Ge$_{0.96875}$Sn$_{0.03125}$/Ge heterojunction grown on Si$_{0.65625}$Ge$_{0.21875}$Sn$_{0.125}$(001)
functional: ML-HSE06 + spin-orbit coupling
remark: this method failed a lab check
CBO (Ge − Ge$_{0.96875}$Sn$_{0.03125}$): 0.1 eV

Zn0.1875Mg0.8125S/GaSb0.125P0.875 on GaAs0.1875P0.8125(001)
functional: ML-HSE06 + spin-orbit coupling
remark: this method failed a lab check
CBO (GaSb$_{0.125}$P$_{0.875}$ − Zn$_{0.1875}$Mg$_{0.8125}$S): -0.1 eV

AlAs$_{0.125}$Sb$_{0.875}$/In$_{0.4375}$Ga$_{0.5625}$As$_{0.5}$Sb$_{0.5}$ heterojunction grown on GaSb(110)
functional: ML-HSE06 + spin-orbit coupling
remark: this method failed a lab check
CBO (In$_{0.4375}$Ga$_{0.5625}$As$_{0.5}$Sb$_{0.5}$ − AlAs$_{0.125}$Sb$_{0.875}$): -1.0 eV

Zn$_{0.625}$Mg$_{0.375}$S/ZnS$_{0.5}$Se$_{0.4375}$Te$_{0.0625}$ heterojunction grown on AlAs$_{0.8125}$Sb$_{0.1875}$(001)
functional: ML-HSE06 + spin-orbit coupling
remark: this method failed a lab check
CBO (ZnS$_{0.5}$Se$_{0.4375}$Te$_{0.0625}$ − Zn$_{0.625}$Mg$_{0.375}$S): -0.2 eV

In$_{0.1875}$Al$_{0.3125}$Ga$_{0.5}$As/InAs heterojunction grown on GaSb(001)
functional: ML-HSE06 + spin-orbit coupling
remark: this method failed a lab check
CBO (InAs − In$_{0.1875}$Al$_{0.3125}$Ga$_{0.5}$As): -0.5 eV

Zn$_{0.375}$Cd$_{0.625}$Se/Al$_{0.875}$Ga$_{0.125}$As$_{0.8125}$P$_{0.1875}$ heterojunction grown on GaAs(001)
functional: ML-HSE06 + spin-orbit coupling
remark: this method failed a lab check
CBO (Al$_{0.875}$Ga$_{0.125}$As$_{0.8125}$P$_{0.1875}$ − Zn$_{0.375}$Cd$_{0.625}$Se): 0.6 eV

Al0.1875Ga0.8125As/In0.3125Ga0.6875As0.125Sb0.875 on AlP(110)
functional: ML-HSE06 + spin-orbit coupling
remark: this method failed a lab check
CBO (In$_{0.3125}$Ga$_{0.6875}$As$_{0.125}$Sb$_{0.875}$ − Al$_{0.1875}$Ga$_{0.8125}$As): -0.5 eV

Al$_{0.8125}$Ga$_{0.1875}$As$_{0.9375}$P$_{0.0625}$/In$_{0.6875}$Ga$_{0.3125}$As$_{0.8125}$Sb$_{0.1875}$ heterojunction grown on Al$_{0.6875}$Ga$_{0.3125}$As(001)
functional: ML-HSE06 + spin-orbit coupling
remark: this method failed a lab check
CBO (In$_{0.6875}$Ga$_{0.3125}$As$_{0.8125}$Sb$_{0.1875}$ − Al$_{0.8125}$Ga$_{0.1875}$As$_{0.9375}$P$_{0.0625}$): -0.7 eV

In$_{0.8125}$Al$_{0.0625}$Ga$_{0.125}$As/In$_{0.125}$Al$_{0.875}$Sb heterojunction grown on In$_{0.125}$Al$_{0.875}$Sb(110)
functional: ML-HSE06 + spin-orbit coupling
remark: this method failed a lab check
CBO (In$_{0.125}$Al$_{0.875}$Sb − In$_{0.8125}$Al$_{0.0625}$Ga$_{0.125}$As): 1.6 eV

GaN/In$_{0.0625}$Al$_{0.9375}$N heterojunction grown on AlN(0001)
functional: ML-HSE06 + spin-orbit coupling
remark: this method failed a lab check
CBO (In$_{0.0625}$Al$_{0.9375}$N − GaN): 1.0 eV

AlP/AlAs$_{0.3125}$P$_{0.5}$Sb$_{0.1875}$ heterojunction grown on GaP(001)
functional: ML-HSE06 + spin-orbit coupling
remark: this method failed a lab check
CBO (AlAs$_{0.3125}$P$_{0.5}$Sb$_{0.1875}$ − AlP): 0.0 eV

Si/Si$_{0.875}$Ge$_{0.125}$ heterojunction grown on GaAs(110)
functional: ML-HSE06 + spin-orbit coupling
remark: this method failed a lab check
CBO (Si$_{0.875}$Ge$_{0.125}$ − Si): 0.1 eV